Surrogate-model predictions

At the ML-estimated DFT-HSE06 level, Te on O's site next to interstitial Na in HfZrO4 (space group Pc) (an ordered alloy) (remark: shallow levels aren't counted) shows a (-/3-) level relative to the valence band maximum of 5.45 eV.

According to estimated DFT-HSE06, a substitutional copper impurity at the indium site paired with a substitutional carbon impurity at the phosphorus site in indium phosphide (remark: shallow levels aren't counted) has an acceptor ionization energy (0/-) of 0.24 eV.

At the ML-estimated DFT-HSE06 level, a substitutional silicon impurity at the titanium site paired with a substitutional sulfur impurity at the oxygen site in anatase (titanium dioxide) (remark: shallow levels aren't counted) shows a (8+/6+) level relative to the valence band maximum of 1.17 eV.

At the ML-predicted DFT-HSE06 level, interstitial Cl next to interstitial Ni in diamond-cubic Ge (space group Fd-3m) (remark: shallow levels aren't counted) shows a (+/0) level relative to the valence band maximum of 0.61 eV.

According to ML-predicted DFT-HSE06, a substitutional sulfur impurity at the oxygen site paired with a substitutional molybdenum impurity at the silicon site in sinoite (disilicon dinitride oxide) (remark: shallow levels aren't counted) has a (2+/+) level relative to the valence band maximum of 1.45 eV.

According to ML-DFT-HSE06, a substitutional magnesium impurity at the aluminum site paired with a substitutional chlorine impurity at the nitrogen site in aluminum nitride (remark: shallow levels aren't counted) has an acceptor ionization energy (0/-) of 5.3 eV.

According to ML-predicted DFT-HSE06, a missing oxygen atom paired with a substitutional lithium impurity at the tin site in alpha-tin monoxide (remark: shallow levels aren't counted) has a (+/-) level relative to the valence band maximum of 0.58 eV.

At the ML-estimated DFT-HSE06 level, an interstitial nickel atom paired with a substitutional tin impurity at the aluminum site in corundum (alumina) (remark: shallow levels aren't counted) shows a (3+/2+) level relative to the valence band maximum of 2.22 eV.

At the ML-estimated DFT-HSE06 level, a substitutional oxygen impurity at the nitrogen site paired with a substitutional lithium impurity at the silicon site in beta-silicon nitride (space group No. 176) (remark: shallow levels aren't counted) shows an acceptor ionization energy (0/-) of 1.35 eV.

According to ML-estimated DFT-HSE06, an interstitial fluorine atom paired with a substitutional copper impurity at the lanthanum site in A-lanthanum oxide (remark: shallow levels aren't counted) has a (2-/3-) level relative to the valence band maximum of 2.11 eV.

According to ML-estimated DFT-HSE06, a substitutional scandium impurity at the silicon site paired with a substitutional germanium impurity at the carbon site in 4H-silicon carbide (remark: shallow levels aren't counted) has an acceptor ionization energy (0/-) of 1.27 eV.

According to estimated DFT-HSE06, Lu on Si's site next to N on Si's site in diamond cubic Si (space group Fd-3m) (remark: shallow levels aren't counted) has a (+/0) level relative to the valence band maximum of 0.1 eV.

At the ML-estimated DFT-HSE06 level, a substitutional scandium impurity at the beryllium site paired with a substitutional sodium impurity at the beryllium site in alpha-beryllium oxide (remark: shallow levels aren't counted) shows a (2+/+) level relative to the valence band maximum of 0.04 eV.

According to ML-predicted DFT-HSE06, a substitutional scandium impurity at the indium site paired with a substitutional beryllium impurity at the indium site in bixbyite indium oxide (space group No. 206) (remark: shallow levels aren't counted) has an acceptor ionization energy (0/-) of 1.24 eV.

At the surrogate DFT-HSE06 level, a substitutional selenium impurity at the oxygen site paired with a substitutional beryllium impurity at the cerium site in ceria (CeO2) (space group No. 225) (remark: shallow levels aren't counted) shows a (2+/0) level relative to the valence band maximum of 1.74 eV.

According to surrogate DFT-HSE06, Ca on Ge's site next to Mg on Ge's site in rutile GeO2 (space group P42/mnm) (remark: shallow levels aren't counted) has a (-/2-) level relative to the valence band maximum of 1.6 eV.

At the estimated DFT-HSE06 level, an interstitial iron atom paired with a substitutional yttrium impurity at the gallium site in monoclinic gallium oxide (remark: shallow levels aren't counted) shows a (+/0) level relative to the valence band maximum of 3.64 eV.

According to estimated DFT-HSE06, a substitutional yttrium impurity at the magnesium site paired with a substitutional aluminum impurity at the magnesium site in magnesium oxide (remark: shallow levels aren't counted) has a (2+/+) level relative to the valence band maximum of 5.97 eV.

According to surrogate DFT-HSE06, a substitutional iron impurity at the hafnium site paired with a substitutional arsenic impurity at the oxygen site in ferroelectric orthorhombic hafnium oxide (remark: shallow levels aren't counted) has a (3+/2+) level relative to the valence band maximum of 1.96 eV.

At the estimated DFT-HSE06 level, a substitutional hafnium impurity at the silicon site paired with a substitutional arsenic impurity at the oxygen site in low quartz (silica) (remark: shallow levels aren't counted) shows a (2+/+) level relative to the valence band maximum of 1.59 eV.

According to surrogate DFT-HSE06, an interstitial fluorine atom paired with a substitutional carbon impurity at the gallium site in gallium nitride (remark: shallow levels aren't counted) has a (2+/+) level relative to the valence band maximum of 0.46 eV.

At the ML-predicted DFT-HSE06 level, a gallium antisite on the oxygen site paired with a substitutional beryllium impurity at the indium site in IGZO (space group No. 10) (ordered alloy structure) (remark: shallow levels aren't counted) shows a (4+/2+) level relative to the valence band maximum of 1.44 eV.

According to ML-predicted DFT-HSE06, P on Zn's site next to Y on Zn's site in zinc-blende ZnS (space group F-43m) (remark: shallow levels aren't counted) has a (2+/0) level relative to the valence band maximum of 1.83 eV.

At the surrogate DFT-HSE06 level, a substitutional molybdenum impurity at the tungsten site paired with a substitutional gallium impurity at the sulfur site in tungstenite (tungsten disulfide) (space group No. 194) (remark: shallow levels aren't counted) shows a (+/0) level relative to the valence band maximum of 0.21 eV.